Estimated by a model fitted to DFT

According to surrogate HSE06, a complex of Hf on the In site and an In vacancy in bixbyite In2O3 (remark: shallow levels aren't counted) has a ε(+1/-2) referenced to the valence band edge of 1.74 eV. At the ML-estimated HSE06 level, the nearest-neighbour configuration of Fe on the Ga sublattice and the F interstitial in ZB GaAs shows a pair binding energy at total charge 0 of 0.44 eV.